Surrogate-model predictions

crystal & symmetry & system & theory & remark & result \\
\hline
GeO2 & - & P on interstitial sites, q = +1, α-quartz & ML-estimated r2SCAN & - & migration energy 1.37 eV \\
monoclinic HfO2 & - & substitutional Se on the O sublattice beside Re substituting for Hf & estimated HSE06 & - & complex binding energy, Re_Hf(+3) + Se_O(+4) → Re_Hf–Se_O(+7) -2.05 eV \\
zinc-blende GaAs & F-43m & Cl on As's site next to interstitial vanadium (V, which isn't a vacancy) & ML-predicted HSE06 & - & E$_b$ (isolated defects minus complex) for $\mathrm{Cl_{As}}$ (q = +1) + $\mathrm{vanadium_{i}}$ (q = +1) -> ($\mathrm{Cl_{As}}$-$\mathrm{vanadium_{i}}$) (q = +2) 0.3 eV \\
HfZrO4 & Pc & In in place of one Hf atom beside Cu replacing a Hf atom, an ordered alloy & ML-estimated HSE06 & - & fixed-charge binding energy for Cu_Hf(-1) + In_Hf(-1) → Cu_Hf–In_Hf(-2) 0.23 eV \\
zinc-blende CdTe & F-43m & Mg_Cd substitution next to a C interstitial & surrogate HSE06 & - & complex binding energy with E_F at the valence band's top 0.24 eV \\
anatase TiO2 & - & V_Ti vacancy beside Li in place of one Ti atom & ML-HSE06 & - & association energy for Li_Ti(0) + v_Ti(0) → Li_Ti–v_Ti(0) 0.97 eV \\
A-type La2O3 & - & one Na atom in an interstitial position next to Zr substituting for La & ML-estimated HSE06 & shallow levels aren't counted & ε(-1/-2) − E_V 5.26 eV \\
monoclinic ZrO2 & - & Cl substituting for O and a single Li atom replacing Zr on neighbouring sites & ML-HSE06 & shallow levels aren't counted & location of ε(+2/0) above the valence band edge 0.86 eV \\
alpha-Al2O3 & R-3c & nearest-neighbour configuration of a single Zn atom replacing Al and Ni at a site normally held by Al & surrogate HSE06 & - & neutral binding energy 0.68 eV \\
α-quartz SiO2 & - & C at a Si site next to Se substituting for O & surrogate HSE06 & - & binding energy at E_F = the valence band's top 1.74 eV \\
4H-SiC & - & Sb_C-Sc_Si pair & estimated HSE06 & shallow levels aren't counted & thermodynamic charge transition level (+3/+2) from the valence band 0.02 eV \\
InP & F-43m & diffusing Hf interstitials with charge +1, zinc-blende & estimated HSE06 & - & migration barrier 1.54 eV \\